ML-r²SCAN+rVV10 with HSE06 band edges gives ScS(100) on top of NaF(100), fit 2 (remark: this method failed a lab check) an electron barrier of 1.5 eV.